Rough figures, taken from calculations and perturbed at random

| Compound | System | Functional | Remark | Result |
|---|---|---|---|---|
| wurtzite AlN | substitutional Mg on the Al site with Ge on the Al sublattice as its nearest neighbour | approximate HSE06 | - | depth of the +1/0 level below the CBM 5.56 eV |
| La2O3 | N(O) diffusing via V(O), q = -1, hexagonal | approximate r2SCAN | At the highest saddle the closed shell isn't the lowest electronic state | migration barrier (within the (0 0 1) plane) 1.51 eV |
| zinc-blende GaAs | vacancy-mediated Ti_Ga (V_Ga partner), q = -2 | approximate r2SCAN | - | long-range migration barrier (in all three dimensions) 1.89 eV |
| sapphire (Al2O3) | nearest-neighbor pair of a silicon atom occupying an aluminum site and carbon substituting for oxygen | approximate HSE06 | the host may rearrange around C_O–Si_Al(+7); C_O–Si_Al(+7) may not be converged; C_O–Si_Al(+5) has rearranged away from the named sites; C_O–Si_Al(+5) may not be converged; the host may rearrange around C_O–Si_Al(+5) | +7/+5 ionization level above the VBM 0.84 eV |